Estimated by a model fitted to DFT

ML-predicted r2SCAN gives interstitial hydrogen diffusion in bulk 2H-MoS2 (charge state +1) a migration barrier of 0.54 eV. estimated HSE06 predicts that a pair made of an interstitial nitrogen atom and an interstitial oxygen atom in CuAu-I ordered InGaAs2 (ordered arrangement of the alloy atoms) (remark: shallow levels aren't counted) has a (0/-) CTL above the VBM of 0.57 eV. ML-predicted r2SCAN gives interstitial cobalt diffusion in 4H-SiC (charge state -1) a migration barrier of 1.79 eV. ML-predicted HSE06 predicts that interstitial Cr next to interstitial Cu in diamond cubic Si (Fd-3m) has an Eb (positive = bound) for (Cr_i–Cu_i)^{×} formed from Cr_i^{×} + Cu_i^{×} of 0.66 eV. estimated HSE06 predicts that K on Hf's site next to Li on Hf's site in HfO2 (Pca21) has an Eb (positive = bound) for (K_Hf–Li_Hf)′ formed from K_Hf′ + Li_Hf^{×} of 2.14 eV. surrogate HSE06 predicts that a pair made of gallium incorporated on the oxygen sublattice and phosphorus incorporated on the nitrogen sublattice in sinoite (Si2N2O) has an Eb (positive = bound) for (Ga_O–P_N)′ formed from Ga_O′ + P_N^{×} of 0.68 eV. ML-estimated HSE06 predicts that a pair made of aluminum incorporated on the gallium sublattice and an interstitial hydrogen atom in zinc-blende GaAs (F-43m, No. 216) (remark: shallow levels aren't counted) has a (+/-) CTL above the VBM of 0.83 eV. ML-estimated HSE06 gives Sn on Ge's site next to Zn on Ge's site in diamond-cubic Ge (Fd-3m) (remark: shallow levels aren't counted) a (-/2-) CTL above the VBM of 0.18 eV.